ScSiO3F (P-62c), at 300 K | ML-DFT (r2SCAN) | isotopically pure lattice thermal conductivity 5.7 W/(m K)
SnTe2 (I-42d), temperature: 300 | ML-DFT (r2SCAN) | mean lattice thermal conductivity with one isotope of each element at 300 K by the Boltzmann equation in r2SCAN 0.83 W/(m K)
YBO3 (R-3c), temperature: 300 | ML-DFT (r2SCAN) | mean lattice thermal conductivity with one isotope of each element at 300 K by the Boltzmann equation in r2SCAN 7.3 W/(m K)
AgIn5Se8 (P-42m) | ML-DFT (r2SCAN) | mean lattice thermal conductivity with one isotope of each element at 300 K by the Boltzmann equation in r2SCAN 1.88 W/(m K)
Tl4ZnSnSb2Te2 (Pccm), temperature: 300 | ML-DFT (r2SCAN) | mean lattice thermal conductivity with one isotope of each element at 300 K by the Boltzmann equation in r2SCAN 0.42 W/(m K)
Ca2Y2O5 (Pbam), at 300 K | ML-DFT (r2SCAN) | isotopically pure lattice thermal conductivity 4.8 W/(m K)
Y4Cr2O9 (P-3c1), at 300 K | ML-r²SCAN+U | isotopically pure lattice thermal conductivity 6.7 W/(m K)
ordered K2SiTe2.5Se0.5 (P-1) | ML-r²SCAN+rVV10 | mean lattice thermal conductivity with one isotope of each element at 300 K by the Boltzmann equation in r2SCAN 0.33 W/(m K)
GeSnAs2 (R3m), temperature: 300 | ML-r²SCAN+D4 | mean lattice thermal conductivity with one isotope of each element at 300 K by the Boltzmann equation in r2SCAN 17.2 W/(m K)
BaTi2O5 (Pnma), at 300 K | ML-DFT (r2SCAN) | isotopically pure lattice thermal conductivity 4.0 W/(m K)
Ca5Lu6O8Cl12 (Immm) | ML-DFT (r2SCAN) | mean lattice thermal conductivity with one isotope of each element at 300 K by the Boltzmann equation in r2SCAN 1.71 W/(m K)
P3N5 (Pnnm), temperature: 300 | ML-DFT (r2SCAN) | mean lattice thermal conductivity with one isotope of each element at 300 K by the Boltzmann equation in r2SCAN 16.0 W/(m K)